Within ML-DFT-r2SCAN, Ta2WB2 [P4/mbm] is found to have a bulk modulus of 310 GPa. GaGeSbSe glass (atomic ratio Ga:Ge:Sb:Se = 16:18:21:45) was studied in ML-r2SCAN+D3 (remark: a learned potential made the glass), where its estimated gap without tail states equals 1.38 eV. Within ML-DFT-PBEsol, B1 C1 V2 [Cmcm, #63] is found to have a phonon-limited resistivity at 300 K of 25.4 μΩ cm. The (120) surface of CoRuBP [Pmn21] was studied in ML-DFT (LDA), where its work function equals 5.23 eV. the Fm-3m magnesium selenide (100)/Pnma calcium stannate (010) interface, coincidence cell 4 was studied in ML-r2SCAN+rVV10 with HSE06 band edges, where its valence offset (film less substrate) equals 2.34 eV. Within ML-DFT-r2SCAN, amorphous Sb57Ta43 oxynitride with 22% N (remark: a learned potential made the glass) is found to have a formation energy of -1.90 eV/atom. Within ML-r2SCAN+rVV10 with HSE06 band edges, Fm-3m Al(110) on I4/mmm Sr3Ti2O7(001) (remark: this method failed a lab check) is found to have an electron barrier of -0.02 eV. Within ML-r2SCAN+rVV10, La–Hf–Zr–Ti–O glass (14.3 at.% La, 12.5 at.% Hf, 5.7 at.% Zr, 3.2 at.% Ti and 64.3 at.% O) (remark: a learned potential made the glass) is found to have a formation energy of -3.73 eV/atom. Within ML-DFT-r2SCAN, Se35 V22 Y5 [P4, #75] is found to have an energy of formation of -1.21 eV/atom. Within ML-DFT-HSE06, EuAsMo2O9 [Pnma] is found to have an estimated band gap of 2.09 eV. 1L-arsenene contacted by lead(111) was studied in ML-r2SCAN+rVV10 with HSE06 band edges (remark: this method failed a lab check), where its electron barrier equals 0.59 eV. Within ML-DFT-r2SCAN, the ScPd3/cadmium selenide (10-10) contact is found to have an interface energy of 0.27 J/m². Within ML-DFT-r2SCAN, the (210) face of Ba1 Ra1 S10 Sr2 Y4 [P4/mmm, #123] (from the bulk band edges) is found to have an ionization energy of 4.92 eV. Migration of the As interstitial in germanium arsenide (GeAs) [C2/m, #12] (path: the easiest) was studied in ML-HSE06 on a learned potential's paths, where its migration barrier equals 0.31 eV. Within ML-DFT-r2SCAN, crystalline TaRe on amorphous ZrO2 (remark: a learned potential made the glass; this method failed a lab check) is found to have an effective work function of 3.86 eV. Within ML-DFT-r2SCAN, Er1 Sn6 V6 [P6/mmm, #191] is found to have an energy of formation of -0.26 eV/atom. Within ML-DFT-r2SCAN, Y3IrGe3 [Imm2] is found to have a bulk modulus of 95 GPa. Within ML-DFT-r2SCAN, the (010) face of Ag1 O6 Se1 Si1 [C2/c, #15] (from the bulk band edges) is found to have an ionization energy of 7.31 eV. Na6Hf2In5Ag3Pt9 [C2/m] was studied in ML-DFT-r2SCAN, where its estimated band gap equals 0.00 eV. N on O's site in Ca2(Se2O5)(SeO3) [P-1] (in the growth that favours it most) was studied in ML-r2SCAN with HSE06 band edges (remark: further charges may be stable), where its formation energy with Fermi level in mid gap equals 3.74 eV. The (111) face of Co1 Fe1 W2 [Fm-3m, #225] was studied in ML-DFT-PBEsol, where its surface energy equals 2.98 J/m2. Within ML-DFT-r2SCAN, PtBCrO6 [P42nm] (remark: without LO-TO splitting) is found to have a top optical phonon of 905 cm-1. Within ML-r2SCAN+rVV10 with HSE06 band edges, the Pnma BaCu2S2(001)/R-3m Ba3P2O8(0001) interface is found to have a valence offset (film less substrate) of 2.80 eV. Within ML-DFT-PBEsol, the (100) face of Co4 Ga2 Hf1 Sb1 Ti2 [Imm2, #44] is found to have a surface energy of 2.01 J/m2.